Estimated by a model fitted to DFT

ML-estimated r²SCAN+rVV10 run on R-3m Sb(0001) on Im-3m K(100) finished: work of separation = 0.65 J/m²
ML-estimated r²SCAN+rVV10 run on I4/mmm WSi2(101) on Cmcm NiB(010) finished: work of separation = 3.08 J/m²
ML-estimated r²SCAN+rVV10 run on W(110) on Al-ended AlB2(0001) (aluminium diboride structure) (remark: this method has passed no lab check, and failed one on pairs that react) finished: work of separation = 4.87 J/m²
ML-estimated r²SCAN+rVV10 run on rutile IrO2(110) on TiSi2(010) [Fddd] finished: work of separation = 3.59 J/m²
ML-estimated r²SCAN+rVV10 run on cubic NbC(100) on bcc Nb(110) finished: work of separation = 3.98 J/m²
ML-estimated r²SCAN+rVV10 run on bcc V(110) on B2 TiRe(110) finished: work of separation = 5.67 J/m²
ML-estimated r²SCAN+rVV10 run on trigonal Co2AlSi2(01-11) on cubic NaBr(100) (remark: this method failed a lab check: work of separation) finished: work of separation = 0.31 J/m²
ML-estimated r²SCAN+rVV10 run on orthorhombic ThS2(011) on tetragonal CuBSe2(110) finished: work of separation = 0.73 J/m²
ML-estimated r²SCAN+rVV10 run on hexagonal Zr(0001) on orthorhombic AuSn4(010) finished: work of separation = 2.81 J/m²
ML-estimated r²SCAN+rVV10 run on hexagonal BN(0001) on rhombohedral TlSbTe2(0001) finished: work of separation = 0.22 J/m²
ML-estimated r²SCAN+rVV10 run on trigonal Sc2C(10-10) on monoclinic AlGa3N4(010) [wurtzite (11-20)] (remark: this method failed a lab check: work of separation) finished: work of separation = 2.63 J/m²
ML-estimated r²SCAN+rVV10 run on hexagonal AlB2(0001) on cubic CoSi(111) finished: work of separation = 4.18 J/m²
ML-estimated r²SCAN+rVV10 run on Ta-terminated Ta2N(10−11) covered by Hf(0001) (remark: this method has passed no lab check, and failed one on pairs that react) finished: work of separation = 4.47 J/m²
ML-estimated r²SCAN+rVV10 run on cubic NbC(100) on hexagonal Mg(0001) finished: work of separation = 1.54 J/m²
ML-estimated r²SCAN+rVV10 run on rhombohedral La4Ti3O12(01-12) on rhombohedral InSe(0001) finished: work of separation = 0.35 J/m²
ML-estimated r²SCAN+rVV10 run on fcc Al(100) on hexagonal Mg(10-10) finished: work of separation = 1.58 J/m²
ML-estimated r²SCAN+rVV10 run on cubic YPt3(100) on triclinic HfZrO4(001) [baddeleyite (001)] (remark: this method failed a lab check: work of separation) finished: work of separation = 1.65 J/m²
ML-estimated r²SCAN+rVV10 run on tetragonal BaHI(001) on trirutile MgTa2O6(100) finished: work of separation = 0.49 J/m²
ML-estimated r²SCAN+rVV10 run on tetragonal TiGa3(001) on tetragonal Hf3Ge(100) finished: work of separation = 3.25 J/m²
ML-estimated r²SCAN+rVV10 run on cubic ZrMo2(100) on D022 NbGa3(001) finished: work of separation = 4.26 J/m²
ML-estimated r²SCAN+rVV10 run on P21 HfZrO4(001) [ferroelectric hafnia (100)] on R-3m BaTiF6(10-10) finished: work of separation = 1.22 J/m²
ML-estimated r²SCAN+rVV10 run on monoclinic ZrTe3(10-1) on cubic CdTe(110) (remark: this method failed a lab check: work of separation) finished: work of separation = 0.33 J/m²
ML-estimated r²SCAN+rVV10 run on monoclinic Pt3Si(11-1) on ilmenite-type CaSnO3(0001) (remark: this method failed a lab check: work of separation) finished: work of separation = 1.11 J/m²
ML-estimated r²SCAN+rVV10 run on hexagonal NbAu2(11-20) on tetragonal YSi2(001) finished: work of separation = 3.54 J/m²